Estimates from a network trained on simulations for known or invented materials.

Crystal & Method & Remark & Work of separation [J/m²] \\
\hline
Fm-3m K2SiF6(110)/P63/mmc LiO(10-12), lattice match 2 & ML-r2SCAN+rVV10 & this method failed a lab check & 0.7 \\